Q: What does ML-r2SCAN+rVV10 give for the Cs2ZnSiTe4(011) surface (#70)?
A: The ionization potential is 4.19 eV.

Task: estimate the ML-r2SCAN+rVV10 result for a-HfSnWOx (Hf:Sn:W = 39:37:24) (remark: a learned potential made the glass).
Answer: E_form -2.59 eV atom⁻¹

Task: estimate the ML-r2SCAN meta-GGA result for NbAu2 on Si(001), with segregated Ge.
Answer: interfacial energy σ 0.97 J m-2

Q: What does ML-r2SCAN meta-GGA give for Sc4ZnGa (P21/m) (remark: without LO-TO splitting)?
A: The highest phonon wavenumber at q = 0 (without LO–TO splitting) is 259 cm⁻¹.

Task: estimate the ML-r2SCAN+rVV10 result for Na2YSb4O12Br (#148).
Answer: predicted bandgap 2.60 eV

Task: estimate the ML-r2SCAN+rVV10 result for a-SiAlLaZnOx (Si:Al:La:Zn = 48:28:12:12) (remark: a learned potential made the glass).
Answer: Young modulus 82 GPa

Task: estimate the ML-r2SCAN+rVV10 result for Rb2Ag2GeBr6 (#12).
Answer: hole effective mass 1.12 mₑ

Q: What does ML-r2SCAN meta-GGA give for the ordered Ba1.5Sr0.5Sn(110) surface (#72) (from the bulk band edges)?
A: The ionization potential is 2.20 eV.

Q: What does ML-r2SCAN, quasi-harmonic to first order give for CaGa2H2 (#164)?
A: The r²SCAN orientation-averaged coefficient of linear thermal expansion at 300 K is 15.7 10⁻⁶/K.

Task: estimate the ML-r2SCAN meta-GGA result for LaHfAl (Cm).
Answer: predicted bandgap 0.00 eV

Q: What does ML-r2SCAN+U give for Na3Cr3SnO8 (R-3m)?
A: The E_form is -2.20 eV atom⁻¹.

Q: What does ML-r2SCAN meta-GGA give for the Cr3Co2N(221) surface (#213)?
A: The work function φ is 4.05 eV.

Task: estimate the ML-r2SCAN with HSE06 band edges result for a La substitutional on Hg in Ag2HgSnO4 (#7) (in the growth that favours it most) (remark: further charges may be stable).
Answer: formation energy (EF = Eg/2) 0.38 eV

Q: What does ML-r2SCAN meta-GGA give for TiTaRh (#63)?
A: The predicted bandgap is 0.00 eV.

Task: estimate the ML-r2SCAN+rVV10 result for Ba3Sr3As4Sb2 (P-62m).
Answer: average electron effective mass 0.241 mₑ

Q: What does ML-r2SCAN meta-GGA give for Co–Fe–B amorphous alloy (50 at.% Co, 19 at.% Fe and 31 at.% B) (remark: a learned potential made the glass; the modulus is about 15% above a fully relaxed glass's)?
A: The Young modulus is 206 GPa.

Q: What does ML-r2SCAN+U give for Ag4NiF6 (#128)?
A: The hole effective mass is 5.7 mₑ.

Q: What does ML-r2SCAN+rVV10 give for amorphous Hf63B22Mg8Ti7 oxide (remark: a learned potential made the glass)?
A: The material density is 7.42 g/cm3.

Task: estimate the ML-r2SCAN meta-GGA result for Na6Mg4Zn8As7P3 (P1) (at 300 K).
Answer: κL (isotopically pure) 1.32 W m-1 K-1

Q: What does ML-r2SCAN with HSE06 band edges give for the NiSi/AlN(0001) interface (remark: this method failed a lab check)?
A: The Schottky barrier to the conduction band is 2.67 eV.

Q: What does ML-r2SCAN with HSE06 band edges give for interstitial O in SrMoO4 (I41/a) (remark: further charges may be stable)?
A: The trap level Et − Ev (0/-1) is 3.21 eV.

Q: What does ML-r2SCAN and r2SCAN+rVV10 give for ordered SrSe0.5S0.5 (#5)?
A: The optical permittivity ε_opt is 4.55.

Q: What does ML-r2SCAN meta-GGA give for a crystalline Ru/a-SiO2 stack (remark: a learned potential made the glass)?
A: The work of separation W_sep without relaxation is 0.71 J m-2.

Task: estimate the ML-r2SCAN and r2SCAN+rVV10 result for GeZrSeS5 (#6).
Answer: optical permittivity ε_opt 7.38

Task: estimate the ML-r2SCAN+rVV10 result for amorphous magnesium calcium zinc oxide (Mg0.87Ca0.07Zn0.06O) (remark: a learned potential made the glass).
Answer: Young modulus 116 GPa

Q: What does ML-r2SCAN meta-GGA give for Ag2HfSe3 (C2/m)?
A: The κL (avg., isotopically pure, 300 K, r2SCAN-BTE) is 0.61 W m-1 K-1.

Task: estimate the ML-r2SCAN meta-GGA result for Ge4Zr5O18 (#5) (remark: without LO-TO splitting).
Answer: highest phonon wavenumber at q = 0 (without LO–TO splitting) 844 cm⁻¹

Task: estimate the ML-r2SCAN+rVV10 result for P-3m1 BaMg2Sb2(0001) on P63/m PrBr3(11-20) (remark: this method failed a lab check).
Answer: work of separation 0.21 J m-2

Q: What does ML-HSE06 hybrid DFT give for SrAl4O7 (#1)?
A: The predicted bandgap is 5.58 eV.

Task: estimate the ML-rev-vdW-DF2 result for Ca6La6YAg3Ir4 (#166).
Answer: E_form -0.36 eV atom⁻¹

Q: What does ML-r2SCAN+rVV10 with HSE06 band edges give for HfSiO4(110) covered by Ni3Si(110) (remark: this method failed a lab check)?
A: The Schottky barrier to the conduction band is 2.57 eV.

Task: estimate the ML-r2SCAN, from the Fermi surface result for W4Zn3Si (#123).
Answer: direction-averaged plasma frequency 4.36 eV